Estimates only: a machine-learned model predicted what each named method would give, and no value below is a calculation or measurement. Some random noise has been added.

As for TiN(001) on Al-terminated Ti2AlC(0001) with 4.1 atoms/nm² of Cl between them (remark: not checked against measurements), the interfacial work of separation with ML-predicted DFT-r2SCAN comes out at 0.34 J/m2.
Q: What is the ML-predicted r2SCAN+rVV10 impurity-modified work of separation for a film of Rh(111) on β-gallia-structured Ga2O3(010) with N impurities at 3.6e14 cm⁻² at the interface (remark: this method failed a lab check: a work of adhesion's change between two substrates)? A: 1.38 J/m2.
Evaluating the work of separation for Sb(0001) deposited over Si at a dose of 1.0e15 cm^-2 on β-gallia-structured Al2O3(100) (remark: this method failed a lab check: a work of adhesion's change between two substrates) with ML-predicted r2SCAN+rVV10 gives about 0.16 J/m2.
The entry for LaScO3(100) covered first with F at a coverage of 2/3 ML and then with Cr(110) (remark: this method failed a lab check: a work of adhesion's change between two substrates) records the ML-predicted r2SCAN+rVV10 relaxed adhesion energy (work per area to split the interface, minimized over which surface keeps the impurity) as about 1.3 J/m2.
Property: work of separation after relaxation; system: Mo(110) on polar orthorhombic hafnia-structured ZrO2(210) with 7.8 atoms/nm² of H where the two meet (remark: not checked against measurements); ML-predicted DFT-r2SCAN value: about 0.8 J/m2.
